# Predictions of a model fitted to DFT for possibly hypothetical materials (not first-principles results)

ML-r²SCAN shifted to the HSE06 gap run on Mg2(OH)3Cl (Pnma) finished: reciprocal dispersive power = 67
ML-r²SCAN+rVV10 shifted to the HSE06 gap run on C12H8Ag3N3O7 (P-1) finished: reciprocal dispersive power = 18.1
ML-r²SCAN shifted to the HSE06 gap run on La13In5O27 (P-6c2) finished: reciprocal dispersive power = 31.9
ML-r²SCAN+U shifted to the HSE06 gap run on MgMn(CO3)2 (P2_1/c) finished: reciprocal dispersive power = 56.9
ML-r²SCAN with independent particles and HSE06's gap run on NaAlSi2O6 (C2/c) finished: reciprocal dispersive power = 89
ML-r²SCAN+rVV10 shifted to the HSE06 gap run on C12H24Br2PbN6O7 (I4/m) finished: reciprocal dispersive power = 30.1
ML-r²SCAN shifted to the HSE06 gap run on RbPH (P1) finished: reciprocal dispersive power = 10.3
ML-r²SCAN shifted to the HSE06 gap run on CoIn2O4 (P21/m) finished: reciprocal dispersive power = 19.5